Predictions of a model fitted to DFT for real and hypothetical materials (not simulated directly).

SiTe3 [Im-3m] was studied in ML-r2SCAN+rVV10, where its bulk modulus B0 equals 57 GPa.